A machine-learned model estimated all of the following values to approximate the stated functional; they are not calculations or measurements. Some random noise has been added.

Estimated relaxed interfacial work of separation for the Mo(110)/Mo-terminated SrMoO3(001) stack with 8.0 S atoms per square nanometre between the layers (remark: not checked against measurements) (estimated r2SCAN meta-GGA): about 0.9 J m-2.
Within estimated r2SCAN meta-GGA, the relaxed interfacial work of separation for Ta-terminated Ta2AlC(0001) coated with Bi(0001), with an amount of N equivalent to 3/4 ML at the boundary (remark: not checked against measurements) comes to 1.0 J m-2.
Property: relaxed adhesion energy (work per area to split the interface, minimized over which surface keeps the impurity); system: Pd(001)/MgO(110) with 4.0 atoms of Ti per square nanometre between film and substrate (remark: this method failed a lab check: a work of adhesion's change between two substrates); estimated r2SCAN+rVV10 value: about 2.5 J m-2.
Q: What is the estimated r2SCAN meta-GGA interfacial work of separation (both surfaces relaxed, impurity retained by the one that binds it more strongly) for the interface between NiAl(110) and WSi-terminated W5Si3(110) containing 0.62 ML of S (remark: not checked against measurements)? A: 1.3 J m-2.
The short answer is that the estimated r2SCAN+rVV10 work of separation after relaxation for Ni(111) deposited over 11.6 atoms of C per square nanometre on Bi2O3(-101) (remark: this method failed a lab check: a work of adhesion's change between two substrates) is 1.0 J m-2.
Using estimated r2SCAN meta-GGA, we find that the relaxed film-substrate work of separation for Cu(001) bonded to Ta3N5(110) with 7.1 atoms/nm² of C in between (remark: not checked against measurements) is 0.6 J m-2.
For the interfacial work of separation for the Rh(001)/O-terminated PdCoO2(0001) interface with 2.4e14 atoms/cm² of B (remark: this method has passed no lab check, and failed one on pairs that react), the estimated r2SCAN+rVV10 value is 3.1 J m-2.
We consider the Ni(001)/LiTaO3(11-20) interface with 8.6 atoms of H per square nanometre (remark: this method failed a lab check: a work of adhesion's change between two substrates), for which the estimated r2SCAN+rVV10 work of adhesion (energy per area to part the interface into relaxed surfaces, leaving the impurity where the energy is lower) is 1.3 J m-2.
For reference, the estimated r2SCAN+rVV10 film-substrate work of separation (including relaxation, with the impurity remaining on the surface where it is more stable) for Mo5Si3(101) covered first with a sheet density of 3.8e14 C atoms per cm² and then with Sn(100) (remark: this method has passed no lab check, and failed one on pairs that react) is about 1.6 J m-2.
With exchange and correlation described by estimated r2SCAN+rVV10, the relaxed separation energy per unit area for Pt(111)/tetragonal zirconia-structured HfO2(101) with Al impurities at 8.9e14 cm⁻² between film and substrate (remark: this method failed a lab check: a work of adhesion's change between two substrates) is about 1.68 J m-2.
Note that the estimated r2SCAN+rVV10 relaxed separation work for Ag(111)/WB(112) with B at 0.94 monolayer coverage between film and substrate (remark: this method has passed no lab check, and failed one on pairs that react) is about 2.0 J m-2.
The estimated r2SCAN+rVV10 value of the work of separation (relaxed separated slabs minus the joined interface, per unit area, with the impurity on its preferred side) for LiCl(110) coated with Pt(111), with N at a dose of 1.1e15 cm^-2 at the boundary (remark: this method failed a lab check: a work of adhesion's change between two substrates) is about 0.4 J m-2.
Our estimated r2SCAN+rVV10 estimate of the relaxed separation energy per unit area for V(110) on LiTaO3(10-10) with 3/4 ML of Ti trapped beneath the film (remark: this method failed a lab check: a work of adhesion's change between two substrates) is 3.0 J m-2.
With the estimated r2SCAN+rVV10 functional, the work of separation after relaxation for Fe(110) bonded to CaO(001) with O at an areal density of 12.3 nm^-2 in between (remark: this method failed a lab check: a work of adhesion's change between two substrates) works out to about 0.75 J m-2.
The estimated r2SCAN+rVV10 value of the film-substrate work of separation (including relaxation, with the impurity remaining on the surface where it is more stable) for a layer of In(101) on a substrate of SrO(001) with Cl at 3.4 atoms per nm² sandwiched between them (remark: this method failed a lab check: a work of adhesion's change between two substrates) is 0.8 J m-2.
Property: work of adhesion (energy per area to part the interface into relaxed surfaces, leaving the impurity where the energy is lower); system: a film of W(110) on NbB(010) with Cl at a dose of 7.2e14 cm^-2 at the interface (remark: this method has passed no lab check, and failed one on pairs that react); estimated r2SCAN+rVV10 value: 0.54 J m-2.
Q: What is the estimated r2SCAN meta-GGA impurity-modified work of separation for Sn(100) bonded to Hf-terminated HfB2(0001) with C at 0.60 monolayer coverage in between (remark: not checked against measurements)? A: 2.6 J m-2.
Next is the Ir(111)/RuO2(110) junction incorporating Ti impurities at 8.9e14 cm⁻² (remark: not checked against measurements), where estimated r2SCAN meta-GGA puts the work of separation (relaxed, with the impurity staying on whichever surface gives the lower energy) at about 3.2 J m-2.
